A fitted model's guesses for known or invented materials

formula & symmetry & system & functional & adsorption energy of H by RPBE [eV] \\
\hline
Zr8Al8In7 & F-43m & (110) surface & ML-RPBE & -0.85 \\